Approximate values: calculated results with some random noise added.

The value we adopt for the approximate HSE06 (Ansatz, on a learned potential's structure, coarse mesh) E$_{seg}$ per defect of the Mo Σ5(310) GB with C and O interstitials at sites 1 and 2, respectively, and C substituting for Mo at the small-volume site is about -2.1 eV.
Our approximate HSE06 estimate of the segregation energy from bulk In$_{0.5}$Ga$_{0.5}$P for the In$_{0.5}$Ga$_{0.5}$P/GaAs(001) heterojunction with an interfacial F interstitial (1.56×10¹⁴ per cm²) is about -0.4 eV.
Approximate r2SCAN | the interface of Si on Si0.75Ge0.25(001) (remark: the alloy is an ordered stand-in) | conduction band offset (Si relative to Si$_{0.75}$Ge$_{0.25}$) | -0.09 eV
The binding energy E$_b$ for neutral pair from neutral constituents (energy released on pairing) that approximate HSE06 assigns to V$_{\mathrm{C}}$-B$_{\mathrm{C}}$ in cubic diamond (C) is 3.1 eV.
As for Sn$_{\mathrm{C}}$-As$_{\mathrm{C}}$ in cubic diamond (C) (remark: As_C–Sn_C(+1) may not be converged; As_C–Sn_C(0) may not be converged), the donor level (1+/0) below E$_c$ with approximate HSE06 comes out at about 0.23 eV.
This section concerns As on Ge's site next to P on Ge's site in diamond-cubic Ge (Fd-3m), whose lowest total energy found for defects 4.71 Å apart minus that of the nearest pair in the +2 charge state in approximate r2SCAN is -0.6 eV.
This section concerns Zr$_{\mathrm{In}}$-N$_{\mathrm{O}}$ in bixbyite In$_2$O$_3$, whose metastable double donor level (2+/1+) above E$_v$ in approximate r2SCAN is about 0.25 eV.
For V$_{\mathrm{O}}$-V$_{\mathrm{Al}}$ in alpha-Al$_2$O$_3$ (R$\bar{3}$c) (remark: v_Al can rearrange into a lower defect), the binding energy E$_b$ for neutral pair from neutral constituents (energy released on pairing) at the approximate HSE06 level of theory is 7.22 eV.
As for V$_{\mathrm{Ga}}$-Li$_{\mathrm{Zn}}$ in InGaZnO$_4$ (P2/m, an ordered alloy) (remark: the host may rearrange around Li_Zn–v_Ga(-1); Li_Zn–v_Ga(-3) can rearrange into a lower defect; Li_Zn–v_Ga can rearrange into a lower defect), the transition level (1-/3-) above E$_v$ with approximate HSE06 comes out at about 1.5 eV.
Checked the approximate r2SCAN segregation energy from bulk GaAs for the AlAs/GaAs(001) heterojunction with an interfacial H interstitial (1.56×10¹⁴ per cm²) (remark: a nearly equal site gives another shift) and got -0.05 eV.
